Estimates, from a fitted model

# ML-estimated band gap [eV]; ML-estimated Debye temperature [kelvins]; ML-estimated mean atomic volume [Å³/atom]; ML-estimated highest optical phonon frequency [cm⁻¹]
SrGd2ZnO5 4.69 391 13.67 656
Hg5I4Br3 2.50 95.4 35.4 218
Cs4Si(PSe3)4 2.23 128 32.3 584
Ba3Cu2GeSe6 1.77 220 27.2 263
Na3VO4 (trisodium vanadate) 3.67 427 13.60 860
TeBr4 2.41 113 35.4 226
Ca0.16Zn0.84O 3.51 392 12.70 604
Ag9CeTe6 0.52 151 25.1 181
Tl5Ag14Se10 0.72 132 23.1 178
NaCa4P3O12 7.36 546 12.44 1150
Ni0.98Mn0.02C2N2 2.09 306 15.25 2422
FeSe0.79S0.21 0.82 217 18.60 339
Fe1.091Al1.5264Ga0.3816O4 2.90 657 9.80 787
Al0.8In0.2P 2.41 451 21.4 453
GeTeRu 0.60 361 19.22 286
V2.94P0.06S4 0.34 422 16.09 415
Na0.9Cs0.1AsS2 2.30 215 24.5 399
Rb0.62Na1.38Te (Fm-3m, no. 225) 2.66 177 34.8 156
Cs6Y3Sb3As2 0.99 133 41.3 207
Cd0.1Ga0.9Sb0.8Te0.2 0.84 241 28.9 237
RbGeLa3O7 4.95 356 16.51 780
Pd0.06Pt0.94O 0.95 269 12.32 669
Ge5Na5Te12 1.05 142 31.4 262
Sc5AgS8 1.89 334 21.1 381
Cs2SnI5.06Cl0.94 1.44 101 42.4 215
Al2CdPbS5 2.71 244 23.1 496
KSn2Cl5 3.86 174 28.4 247
W3S3Sn2Cu5Se10 1.47 182 23.8 394
Fe2Si0.2Ge0.8Se4 0.75 224 21.8 399
CsAlSi0.95P0.05O4 7.03 384 16.43 1095
MoTe3Pb2O11 (P2_1/c, no. 14) 3.29 235 15.47 862
Rh2F9 1.41 248 13.22 682